{"formula": "Fm-3m NaCl(100) on C2/m HgCdO2(100)", "xc": "ML-r2SCAN+rVV10 with HSE06 band edges", "ΔEv (NaCl relative to HgCdO2) [eV]": -1.47}
{"formula": "barium fluoride (111)/magnesium telluride (10-10) heterostructure", "xc": "ML-r2SCAN+rVV10 with HSE06 band edges", "ΔEv (BaF2 relative to MgTe) [eV]": -4.45}
{"formula": "Fm-3m SrF2(111) on Pnnm InS(101)", "xc": "ML-r2SCAN+rVV10 with HSE06 band edges", "ΔEv (SrF2 relative to InS) [eV]": -4.73}
{"formula": "tetragonal germanium dioxide (100)/Ga2AsP (100) [zincblende (110)] heterostructure", "xc": "ML-r2SCAN+rVV10 with HSE06 band edges", "ΔEv (GeO2 relative to Ga2AsP) [eV]": -3.24}
{"formula": "lead telluride (100)/Mg3Nb6O11 (11-20) heterostructure", "xc": "ML-r2SCAN+rVV10 with HSE06 band edges", "ΔEv (PbTe relative to Mg3Nb6O11) [eV]": -0.37}
{"formula": "gallium(III) selenide (010)/cubic cesium lead bromide (110) heterostructure", "xc": "ML-r2SCAN+rVV10 with HSE06 band edges", "ΔEv (Ga2Se3 relative to CsPbBr3) [eV]": -0.35}
{"formula": "Pnma Bi2S3(100) on R-3m Sb2Te3(0001)", "xc": "ML-r2SCAN+rVV10 with HSE06 band edges", "ΔEv (Bi2S3 relative to Sb2Te3) [eV]": -1.25}
{"formula": "Fm-3m NdN(100) on Fm-3m CdO(100)", "xc": "ML-r2SCAN+rVV10 with HSE06 band edges", "remark": "4f levels left out", "ΔEv (NdN relative to CdO) [eV]": 1.49}
{"formula": "beryllium selenide (110)/CaMg2Sb2 (0001) heterostructure", "xc": "ML-r2SCAN+rVV10 with HSE06 band edges", "ΔEv (BeSe relative to CaMg2Sb2) [eV]": -2.14}
{"formula": "Fd-3m MgAl2O4(110) on P42/mnm MgF2(101)", "xc": "ML-r2SCAN+rVV10 with HSE06 band edges", "ΔEv (MgAl2O4 relative to MgF2) [eV]": 2.48}
{"formula": "Sr3Ti2O7 (001)/strontium metasilicate (11-1) heterostructure", "xc": "ML-r2SCAN+rVV10 with HSE06 band edges", "ΔEv (Sr3Ti2O7 relative to SrSiO3) [eV]": 2.25}
{"formula": "lithium fluoride (100)/LaOS (110) heterostructure", "xc": "ML-r2SCAN+rVV10 with HSE06 band edges", "ΔEv (LiF relative to LaOS) [eV]": -5.98}